Estimates for ideal, clean interfaces

Within ML-estimated r²SCAN+rVV10, Fm-3m CoO(100) on P-43n Ag3PO4(100) is found to have a work of separation of 1.15 J/m².

orthorhombic Pd3Te2(010)/orthorhombic V6Si5(011) was studied in ML-estimated r²SCAN+rVV10, where its work of separation equals 3 J/m².

Within ML-estimated r²SCAN+rVV10, hexagonal Sm(0001)/MoSi2-type OsAl2(101) (remark: this method failed a lab check: work of separation) is found to have a work of separation of 3.22 J/m².

Within ML-estimated r²SCAN+rVV10, P21/m TiS3(001) on Ia-3 AgSbF6(110) is found to have a work of separation of 0.22 J/m².